Y₂W₂O₇ in R3m, rhombohedral | ML-DFT (r2SCAN) | mean linear thermal expansion at 300 K: 7.9 ppm/K
Ti₇MnSi₈ in R3, rhombohedral | ML-r2SCAN, quasi-harmonic to first order | mean linear thermal expansion at 300 K by r2SCAN: 8.7 10⁻⁶/K
BeAlPS in Pmm2, orthorhombic | ML-r2SCAN+rVV10, quasi-harmonic to first order | mean linear thermal expansion at 300 K by r2SCAN: 4.9 10⁻⁶/K
SrTaCu2As3 in I-4m2 | ML-r2SCAN, quasi-harmonic to first order | mean linear thermal expansion at 300 K by r2SCAN: 13.8 10⁻⁶/K
aluminum carbide (Al₄C₃) in R-3m, rhombohedral | ML-DFT (r2SCAN) | mean linear thermal expansion at 300 K: 5.6 ppm/K
Hf₄Co₂GeRh₁₀Au in Amm2, orthorhombic | ML-r2SCAN, quasi-harmonic to first order | mean linear thermal expansion at 300 K by r2SCAN: 8.9 10⁻⁶/K
tungsten sulfoselenide (WSeS) in P-6m2, hexagonal | ML-r2SCAN+rVV10 | mean linear thermal expansion at 300 K: 7.2 ppm/K
Hf₅Fe₄Pd in P4/mmm, tetragonal | ML-r2SCAN, quasi-harmonic to first order | mean linear thermal expansion at 300 K by r2SCAN: 8.3 10⁻⁶/K
Si₂N₂Te in Cmc2₁, orthorhombic | ML-r2SCAN, quasi-harmonic to first order | mean linear thermal expansion at 300 K by r2SCAN: 3.7 10⁻⁶/K
Lu₂WO₆ in C2/c, monoclinic | ML-r2SCAN, quasi-harmonic to first order | mean linear thermal expansion at 300 K by r2SCAN: 8.1 10⁻⁶/K
Bi₂Ni₂S₅ in Cm, monoclinic | ML-r2SCAN+rVV10, quasi-harmonic to first order | mean linear thermal expansion at 300 K by r2SCAN: 11.7 10⁻⁶/K
SrLi₂Mn₈O₁₅ in P-31c, trigonal | ML-r2SCAN+U | mean linear thermal expansion at 300 K: 10.6 ppm/K
Ti8VB18 in R-3m | ML-DFT (r2SCAN) | mean linear thermal expansion at 300 K: 5.3 ppm/K
Li₂ZrNiSn₄ in Fm-3m, cubic | ML-r2SCAN, quasi-harmonic to first order | mean linear thermal expansion at 300 K by r2SCAN: 19.1 10⁻⁶/K
Sc₆MnNi in Imm2, orthorhombic | ML-DFT (r2SCAN) | mean linear thermal expansion at 300 K: 11.1 ppm/K
Ni8AlGe2 in Immm | ML-r2SCAN, quasi-harmonic to first order | mean linear thermal expansion at 300 K by r2SCAN: 11.5 10⁻⁶/K